BaSr$_{5}$Ag$_{6}$ [Cmmm] / ML-r2SCAN, quasi-harmonic to first order / mean linear thermal expansion coefficient at room temperature from r2SCAN: 20.7 ppm/K
C4H7N3O2 [P-3m1], N migration by the vacancy mechanism, charge: 3, path: the easiest / ML-HSE06 on a learned potential's paths / E$_{mig}$: 1.25 eV
PtGa$_{2}$SiS$_{6}$ [P$\bar{4}$] / ML-HSE06 / estimated energy gap: 2.41 eV
amorphous La0.8Zr0.2O1.6 on Si / ML-r2SCAN with hybrid band edges (remark: a learned potential made the glass; this method failed a lab check) / electron barrier height: 1.83 eV